ML estimates.

orthorhombic Mg2MnN4Sr (Pmn2_1, #31) by ML-r2SCAN → G-modulus 44.6 GPa
triclinic MgS2Y (P1, #1) by ML-r2SCAN+rVV10 → G-modulus 43.2 GPa
monoclinic Ca5Co5Ge8 (C2/m, #12) by ML-r2SCAN → G-modulus 48.2 GPa
tetragonal Ca3O2S2Sr (I4/mmm, #139) by ML-r2SCAN+rVV10 → G-modulus 49 GPa